These calculated values have been blurred a little, so none is exact

Compound & Space group & Case & Method & Remark & Result \\
\hline
HfO$_2$ (hafnium(IV) oxide) & Pca2$_1$, orthorhombic & vacancy–lanthanum complex (V$_\text{O}$–La$_\text{Hf}$) & approximate DFT-HSE06 & - & pair binding energy for neutral pair from neutral constituents (positive means attraction) 4.34 eV \\
4H-carborundum & - & carbon–phosphorus complex (C$_\text{i}$–P$_\text{C}$) & approximate DFT-HSE06 & P_C–C_i(0) is lower with its parts further apart & charge-state transition level (1-/0) under the CBM 0.99 eV \\